Estimated by a model fitted to DFT

- Fm-3m Au(100) on Fd-3m LaRu2(111): ML-predicted r²SCAN+rVV10 ideal work of separation 2.77 J/m²
- Im-3m Fe(100)/P-6m2 ZrTe(11-20): ML-predicted r²SCAN+rVV10 ideal work of separation 2.31 J/m²
- Pm-3m ErMg(100)/I4/mmm Pa(110): ML-predicted r²SCAN+rVV10 ideal work of separation 2.64 J/m²
- P63/mmc Ti2GaN(0001)/R-3m RbErS2(0001): ML-predicted r²SCAN+rVV10 (remark: this method failed a lab check: work of separation) ideal work of separation 0.39 J/m²
- F-43m AlP(111)B/P21/m PbTi3O7(001): ML-predicted r²SCAN+rVV10 ideal work of separation 0.91 J/m²
- I4/mmm WSi2(001)/F-43m InSb(100): ML-predicted r²SCAN+rVV10 (remark: this method failed a lab check: work of separation) ideal work of separation 1.42 J/m²
- Ba(110) on VB(111): ML-predicted r²SCAN+rVV10 (remark: this method has passed no lab check, and failed one on pairs that react) ideal work of separation 2.07 J/m²
- P63/mmc Co(0001)/Immm CsS(010): ML-predicted r²SCAN+rVV10 (remark: this method failed a lab check: work of separation) ideal work of separation 1.02 J/m²
- I41md NbAs(001)/Pnma NiSi(001): ML-predicted r²SCAN+rVV10 ideal work of separation 4.27 J/m²
- P63/mmc TiSe(10-10) on Fd-3m HfW2(100): ML-predicted r²SCAN+rVV10 ideal work of separation 2.82 J/m²
- Pm-3m PrCd(110) on F-43m TmNiSb(110): ML-predicted r²SCAN+rVV10 (remark: this method failed a lab check: work of separation) ideal work of separation 1.99 J/m²
- P63mc MoN(11-20)/I4/mcm CuAl2(211): ML-predicted r²SCAN+rVV10 ideal work of separation 2.94 J/m²